Surrogate-model predictions for known or invented materials (not simulated directly).

tetragonal FeHfO6Sb [P4_2nm]
functional: ML-r²SCAN+U and HSE06
static εr: 18.1

a-Te43Se22In21Ge14
functional: ML-r²SCAN+rVV10
remark: a learned potential made the glass
formation energy E_f: -0.22 eV atom⁻¹

rhombohedral Al3CuO6(0001) [R32], from the bulk band edges
functional: ML-r²SCAN
ionization potential: 7.43 eV

interface of Sr0.5Ca0.5SnO3 with silver tantalate (substrate: K0.5Ag0.5NbO3(001))
functional: an ML model of a dielectric-dependent hybrid + SOC
remark: this method failed a lab check
Ev(Sr0.5Ca0.5SnO3) - Ev(AgTaO3): -1.23 eV

ZrNb3Te6 [P63/mcm], (0001) surface
functional: ML-RPBE
CO adsorption energy using the revised PBE functional of Hammer, Hansen and Nørskov: -1.31 eV

TiTa2Rh3 [Cmmm]
functional: ML-r²SCAN
rigidity modulus: 73 GPa

a-Si0.83La0.17O1.25N0.44
functional: ML-r²SCAN
remark: a learned potential made the glass
ε(0): 8.4

orthorhombic CsHgPrSe3 [Cmcm], neutral vacant Se site, selenium chemical potential at its upper limit
functional: ML-r²SCAN+rVV10
formation energy: 1.79 eV

Pm-3m FeNi3 (110) on an I4/mmm diplatinum silicide (101) substrate
functional: ML-r²SCAN+rVV10
remark: this method failed a lab check
separation work: 3.65 J/m^2

zircon-type hafnium silicate (100) covered by zirconium (0001)
functional: ML-r²SCAN+rVV10
remark: this method failed a lab check
ideal work of separation (W_sep): 1.74 J/m^2

LuSb3O6 [R-3], (40-41) surface
functional: ML-r²SCAN
ionization potential: 5.32 eV

rhombohedral B2MgO6Zr [R-3]
functional: ML-r²SCAN
static εr: 11.9

tetragonal BiCuO6Te [P4_2nm]
functional: ML-r²SCAN+U
formation enthalpy: -1.01 eV atom⁻¹

interface of β-(Al0.375Ga0.625)2O3 with β-Al0.25In0.25Ga1.5O3 (substrate: β-Al0.5Ga1.5O3(−201))
functional: an ML model of a dielectric-dependent hybrid + SOC
remark: this method failed a lab check
Ec(β-Al0.25In0.25Ga1.5O3) - Ec(β-Al0.75Ga1.25O3): -0.52 eV

Pt3InAs5 [Imm2], (031) surface
functional: ML-r²SCAN
surface energy: 0.97 J/m^2

tetragonal Hf5ScSi4 [P4/m]
functional: ML-r²SCAN
electrical resistivity at 300 K: 48 μΩ cm